Estimated by a model fitted to DFT

NbO(100) on top of Rh(100) by ML-r²SCAN+rVV10 -> work of separation 5.34 J/m²
Fe₃O₄(100) on top of SrS(100) by ML-r²SCAN+rVV10 (remark: this method failed a lab check: work of separation) -> work of separation 0.93 J/m²
Te(10-10) on top of ZnGa₂O₄(100) by ML-r²SCAN+rVV10 -> work of separation 0.45 J/m²
P4132 Nb3Al2C(110) on P21/m NbSe3(001) by ML-r²SCAN+rVV10 -> work of separation 2.18 J/m²
YAg(111) on top of Pt(100) by ML-r²SCAN+rVV10 -> work of separation 4.45 J/m²
ScS(100) on top of V₃Si(100) by ML-r²SCAN+rVV10 -> work of separation 1.92 J/m²
Ta(110) on top of Sb₂Se₃(100) by ML-r²SCAN+rVV10 (remark: this method failed a lab check: work of separation) -> work of separation 2.8 J/m²
VRh₃(111) on top of WSi₂(001) by ML-r²SCAN+rVV10 -> work of separation 4.83 J/m²
Mo(100) on top of TaB₂(10-12) by ML-r²SCAN+rVV10 -> work of separation 5.84 J/m²
InS(010) on top of AgGaTe₂(110) by ML-r²SCAN+rVV10 -> work of separation 0.59 J/m²
ErMg(110) on top of SrH₂(100) by ML-r²SCAN+rVV10 (remark: this method failed a lab check: work of separation) -> work of separation 1.24 J/m²
BaSnF₆(01-12) on top of SrF₂(110) by ML-r²SCAN+rVV10 -> work of separation 0.62 J/m²
P63/mcm Zr5Si3(0001) on F-43m AlAs(111)B by ML-r²SCAN+rVV10 (remark: this method failed a lab check: work of separation) -> work of separation 2.62 J/m²
HfN(100) on top of Nb₃Si₂(100) by ML-r²SCAN+rVV10 -> work of separation 2.53 J/m²
Imm2 Cu2GeTe3(010) on P4/nmm CuMnAs(100) by ML-r²SCAN+rVV10 -> work of separation 1.06 J/m²
TiGa₃(101) on top of SbI₃(0001) by ML-r²SCAN+rVV10 (remark: this method failed a lab check: work of separation) -> work of separation 0.76 J/m²
Fe(110) on top of BeS(111)A by ML-r²SCAN+rVV10 (remark: this method failed a lab check: work of separation) -> work of separation 1.49 J/m²
PtIn₂(110) on top of TbHg(111) by ML-r²SCAN+rVV10 -> work of separation 2.25 J/m²
Mg(0001) on Al-ended LiAlO2(101) (γ-LiAlO2 structure) by ML-r²SCAN+rVV10 (remark: this method failed a lab check: a work of adhesion's change between two substrates) -> work of separation 1.43 J/m²
ZrSi₂(001) on top of SrTl(100) by ML-r²SCAN+rVV10 -> work of separation 1.43 J/m²
PtTe(0001) on top of Nb₃Pt(110) by ML-r²SCAN+rVV10 -> work of separation 2.33 J/m²
Cmcm Pd3Te2(021) on P-3m1 SrMg2As2(0001) by ML-r²SCAN+rVV10 (remark: this method failed a lab check: work of separation) -> work of separation 1.24 J/m²
Mg₃Sb₂(0001) on top of Tl₂PtCl₆(111) by ML-r²SCAN+rVV10 -> work of separation 0.81 J/m²
ZrMo₂(110) on top of Cu₂SnS₃(010) by ML-r²SCAN+rVV10 (remark: this method failed a lab check: work of separation) -> work of separation 3.64 J/m²